Rough figures, taken from calculations and perturbed at random.

Evaluating the pair binding energy ((C_N-N_O)⁻² from C_N⁻¹ + N_O⁻¹, energy cost of separating the pair) for C incorporated on the N sublattice complexed with a N-on-O antisite in sinoite (Si₂N₂O) with approximate HSE06 hybrid DFT gives about -0.58 eV.
With approximate PBE0, the pair binding energy ((In_Hf-In_Hf)⁰ from In_Hf⁰ + In_Hf⁰, energy cost of separating the pair) for In incorporated on the Hf sublattice complexed with In incorporated on the Hf sublattice in monoclinic HfO₂ is about 1.4 eV.
The pair binding energy (Fermi level at the conduction band minimum, energy cost of separating the pair) for Hf on Ga's site next to interstitial O in beta-Ga2O3 (C2/m), according to approximate HSE06 hybrid DFT, is about 2.09 eV.
The predicted pair binding energy ((P_Si-Cᵢ)⁺¹ from P_Si⁺¹ + Cᵢ⁰, energy cost of separating the pair) for P on Si's site next to interstitial C in diamond cubic Si (Fd-3m), using approximate r2SCAN meta-GGA, is about 0.50 eV.
For Ca incorporated on the Zr sublattice complexed with La incorporated on the Zr sublattice in monoclinic ZrO₂, the pair binding energy ((Ca_Zr-La_Zr)⁻³ from Ca_Zr⁻² + La_Zr⁻¹, energy cost of separating the pair) expected from approximate HSE06 hybrid DFT is about 0.10 eV.
Based on approximate HSE06 hybrid DFT, the pair binding energy ((Ti_Mo-V_Mo)⁻³ from Ti_Mo⁻² + V_Mo⁻¹, energy cost of separating the pair) for Ti on Mo's site next to a vacancy of Mo in 2H-MoS2 (P63/mmc) (remark: Ti_Mo–v_Mo(-3) may not be converged) is estimated at 0.0 eV.
The pair binding energy ((Mg_Zn-Fᵢ)⁰ from Mg_Zn⁰ + Fᵢ⁰, energy cost of separating the pair) obtained with approximate PBE0 for Mg incorporated on the Zn sublattice complexed with F in an interstitial position in InGaZnO₄ (indium gallium zinc oxide) (P2/m, #10, atomically ordered alloy) (remark: Mg_Zn–F_i can rearrange into a lower defect; F_i can rearrange into a lower defect) is about 0.69 eV.
The approximate r2SCAN meta-GGA number for the pair binding energy ((Be_Ga-C_O)⁺⁵ from Be_Ga⁺¹ + C_O⁺⁴, energy cost of separating the pair) of Be incorporated on the Ga sublattice complexed with C incorporated on the O sublattice in β-Ga₂O₃ (remark: Be_Ga–C_O(+5) has rearranged away from the named sites; Be_Ga–C_O(+5) may not be converged) is about 5.0 eV.
Applied to Ge incorporated on the Ga sublattice complexed with F in an interstitial position in wurtzite GaN (remark: F_i can rearrange into a lower defect), approximate HSE06 hybrid DFT gives the pair binding energy (Fermi level at the conduction band minimum, energy cost of separating the pair) as 0.65 eV.
Approximate HSE06 hybrid DFT pair binding energy ((N_O-N_O)⁰ from N_O⁰ + N_O⁰, energy cost of separating the pair) for N on O's site next to N on O's site in alpha-quartz SiO2 (P3221) (remark: the host may rearrange around N_O–N_O(0); N_O–N_O(0) may not be converged): 1.18 eV.
The approximate HSE06 hybrid DFT prediction for the pair binding energy (Fermi level in the middle of the gap, energy cost of separating the pair) of O on N's site next to Sc on Ga's site in wurtzite GaN (P63mc) is 0.4 eV.
